Estimates, from a fitted model

# ML-estimated elastic constant C11 [GPa]; ML-estimated total thermal conductivity [W/(cm K)]
Mg0.94Zn0.06 [P6_3/mmc, hexagonal]: 64 0.80
Al2Mn3O12Ti3: 290 0.031
CoLuSi: 214 0.08
FeNb2O9Pb3: 167 0.013
HfS1.77Te0.23: 119 0.034
Rh0.87Ru0.13: 414 1.2
Se3Y2: 87 0.026
CdI3Rb [Pm-3m, cubic]: 30.3 0.0042
K3Cr2HO8: 43.5 0.016
Mg0.82Mn0.18O2H2: 129 0.047
Ta0.62W0.38 [Im-3m]: 345 0.64
Yb0.9Sr0.1: 27.1 0.011
BaBrF9Pt2: 49.4 0.010
B2Fe3Gd: 283 0.14
In2TaW5: 397 0.16
La0.32Pr1.68Ru2O7: 286 0.025
Ni0.3Mg0.7F2: 158 0.069
O0.06Ge0.94: 106 0.051
Ta0.26Cr2.74: 378 0.32
Br2O6Sr: 56 0.016
K2NiSi3O8: 111 0.023
Cu0.99Au0.01: 170 3.7
Si2Au: 166 0.16
Ca1.19Y0.01F1.81: 114 0.078